At the ML-r²SCAN level, Zn6PdCo in P4/mmm shows an energy of cohesion of 2.4 eV/atom.

According to ML-r²SCAN, K2BaU3Ag2O12 in P-4m2 has an energy of cohesion of 5.7 eV/atom.

At the ML-r²SCAN level, Zr8C5O4 in I-4m2 shows an energy of cohesion of 7.5 eV/atom.

At the ML-r²SCAN level, SnNbMg14 in Cmmm shows an energy of cohesion of 2.1 eV/atom.

At the ML-r²SCAN level, Ti6Ir3Cs in Cmcm shows an energy of cohesion of 5.7 eV/atom.

According to ML-r2SCAN+rVV10, Ca3As4P in Pnma has an energy of cohesion of 3.8 eV/atom.

According to ML-r²SCAN, Mn2Sr3O6 in R-3c has an energy of cohesion of 5.3 eV/atom.

At the ML-r2SCAN+rVV10 level, InSb3Te6 in P-3m1 shows an energy of cohesion of 2.8 eV/atom.

At the ML-r²SCAN level, ZnV4Ti5 in Pmmm shows an energy of cohesion of 4.4 eV/atom.

According to ML-r2SCAN+rVV10, Nb4Sc2SN2O21 in P-1 has an energy of cohesion of 5.9 eV/atom.

According to ML-r2SCAN+rVV10, HgCuCsTe2 in Pmn2_1 has an energy of cohesion of 2.6 eV/atom.

At the ML-r2SCAN+rVV10 level, Pt16GaAl8Ba14 in P4/mnc shows an energy of cohesion of 5.0 eV/atom.

According to ML-r2SCAN+rVV10, In14H15O3 in P-1 has an energy of cohesion of 2.8 eV/atom.

At the ML-r²SCAN level, Zn2PdSr in R-3m shows an energy of cohesion of 2.7 eV/atom.

At the ML-r²SCAN level, ScW8 in C2/m shows an energy of cohesion of 7.5 eV/atom.

According to ML-r2SCAN+rVV10, Pt9Pd3Fe8Mg8Ba24 in Pmma has an energy of cohesion of 3.7 eV/atom.

At the ML-r2SCAN+rVV10 level, C4H12F2Ga2N2O8Cu2 in P-1 shows an energy of cohesion of 4.3 eV/atom.

According to ML-r²SCAN, Ru6NiTa5 in Immm has an energy of cohesion of 7.2 eV/atom.

At the ML-r²SCAN level, Pd11InZn3Sr3 in I4mm shows an energy of cohesion of 3.7 eV/atom.

At the ML-r²SCAN level, Ni4Sc2C in Fd-3m shows an energy of cohesion of 5.3 eV/atom.

At the ML-r²SCAN level, Cu2Zr3Bi in P6_3/mmc shows an energy of cohesion of 4.7 eV/atom.

According to ML-r²SCAN, Au2Pt in P-3m1 has an energy of cohesion of 4.2 eV/atom.

According to ML-r²SCAN, GaRuNiZr in F-43m has an energy of cohesion of 5.4 eV/atom.

According to ML-r²SCAN, Na2NpHfN4 in P2/m has an energy of cohesion of 5.3 eV/atom.